Calculated results with some random noise added

1. monoclinic HfO2, Si on Hf's site next to Y on Hf's site: approximate HSE06 (remark: the host may rearrange around Si_Hf–Y_Hf(+1)) transition level for +1/0 relative to the VBM 0.41 eV
2. Hf0.5Zr0.5O2 in hafnia's polar orthorhombic form, with Hf and Zr in alternate (001) planes, nearest-neighbour configuration of the Sr-on-Hf substitution and one C atom in place of a host O atom: approximate HSE06 (0/-1) level measured from the valence band maximum 3.47 eV
3. 4H-SiC (P63mc), fluorine on the carbon site beside arsenic substituting for silicon: approximate HSE06 (+2/+1) level measured from the valence band maximum 2.01 eV